ML-r2SCAN meta-GGA predicts that Cu6AgZn (P4/mmm) has an interband imaginary permittivity ε″ at 1.25 eV of 3.4. ML-r2SCAN meta-GGA predicts that VMoPd4 (Pmmm) has an interband imaginary permittivity ε″ at 1.25 eV of 44. ML-r2SCAN meta-GGA predicts that MgMnAu2 (P4/mmm) has an interband imaginary permittivity ε″ at 1.25 eV of 20. ML-r2SCAN meta-GGA predicts that Ca16Mo8Ir9Pd4Rh2 (Cmmm) has an interband imaginary permittivity ε″ at 1.25 eV of 26. ML-r2SCAN meta-GGA gives Zr5TiRh6 (C2/m) an interband imaginary permittivity ε″ at 1.25 eV of 31. ML-r2SCAN meta-GGA predicts that ScNiCrMn (P31m) has an interband imaginary permittivity ε″ at 1.25 eV of 26. ML-r2SCAN meta-GGA gives LaMg3Mo4W (P63mc) an interband imaginary permittivity ε″ at 1.25 eV of 41. ML-r2SCAN meta-GGA predicts that IrPt3Al2 (Pmma) has an interband imaginary permittivity ε″ at 1.25 eV of 33. ML-r2SCAN meta-GGA gives Cu7Ir5 (Cmmm) an interband imaginary permittivity ε″ at 1.25 eV of 50. ML-r2SCAN meta-GGA gives TmCr4Al8 (I4/mmm) an interband imaginary permittivity ε″ at 1.25 eV of 30. ML-r2SCAN meta-GGA predicts that Mn2ZnGeAu2 (Pa-3) has an interband imaginary permittivity ε″ at 1.25 eV of 35. ML-r2SCAN meta-GGA predicts that CaRh3Be2 (P6/mmm) has an interband imaginary permittivity ε″ at 1.25 eV of 32. ML-r2SCAN meta-GGA predicts that SrLaGe4Au4 (I4/mmm) has an interband imaginary permittivity ε″ at 1.25 eV of 19. ML-r2SCAN meta-GGA gives Sc4RhAg (F-43m) an interband imaginary permittivity ε″ at 1.25 eV of 28. ML-r2SCAN meta-GGA gives Rh2Ta3 (P-3m1) an interband imaginary permittivity ε″ at 1.25 eV of 40. ML-r2SCAN meta-GGA predicts that Ca3Pd4Ga4 (I-43m) has an interband imaginary permittivity ε″ at 1.25 eV of 29. ML-r2SCAN meta-GGA predicts that Zr3TiNb3N8 (R-3m) has an interband imaginary permittivity ε″ at 1.25 eV of 17. ML-r2SCAN meta-GGA predicts that Y3C2 (P-3m1) has an interband imaginary permittivity ε″ at 1.25 eV of 10. ML-r2SCAN meta-GGA predicts that YMg4Si2 (Cmmm) has an interband imaginary permittivity ε″ at 1.25 eV of 31. ML-r2SCAN meta-GGA gives Ni2PdS4 (P-1) an interband imaginary permittivity ε″ at 1.25 eV of 23. ML-r2SCAN meta-GGA predicts that RhTiSb4 (P21/c) has an interband imaginary permittivity ε″ at 1.25 eV of 28. ML-r2SCAN meta-GGA gives Y2PCu (P21/m) an interband imaginary permittivity ε″ at 1.25 eV of 15. ML-r2SCAN meta-GGA predicts that Ca2Rh2Sn (P21/m) has an interband imaginary permittivity ε″ at 1.25 eV of 21. ML-r2SCAN meta-GGA predicts that La3ZrSc4Ni4 (I-4m2) has an interband imaginary permittivity ε″ at 1.25 eV of 30. ML-r2SCAN meta-GGA predicts that MgAuIn (P63mc) has an interband imaginary permittivity ε″ at 1.25 eV of 25. ML-r2SCAN meta-GGA predicts that PtMnAu3 (C2/c) has an interband imaginary permittivity ε″ at 1.25 eV of 23. ML-r2SCAN meta-GGA predicts that ZnGa2Si2 (P-3m1) has an interband imaginary permittivity ε″ at 1.25 eV of 18. ML-r2SCAN meta-GGA gives Sc8Ga3Co5Hg4Ir6 (P1) an interband imaginary permittivity ε″ at 1.25 eV of 32. ML-r2SCAN meta-GGA gives BaRuNiP (P4/nmm) an interband imaginary permittivity ε″ at 1.25 eV of 19. ML-r2SCAN meta-GGA gives Ti4RhBi2 (I4/mcm) an interband imaginary permittivity ε″ at 1.25 eV of 33. ML-r2SCAN meta-GGA predicts that Ba2CaRuSb3 (P3m1) has an interband imaginary permittivity ε″ at 1.25 eV of 13. ML-r2SCAN meta-GGA predicts that Cr4ZnGaTe2 (P-6m2) has an interband imaginary permittivity ε″ at 1.25 eV of 15.